ML estimates for real and hypothetical materials.

1. SrAc2H4Se2 [I4/mmm]: ML-HSE06 predicted Eg 2.31 eV